Values estimated by a neural network for possibly hypothetical materials (not calculations):

ML-r²SCAN run on triclinic Ti₂Ir₂TlSb (P1̄, no. 2) finished: static relative permittivity = 34.8
ML-r²SCAN run on rhombohedral Ga₂IrO₅ (R3̄c, no. 167) finished: E_form = -1.48 eV per atom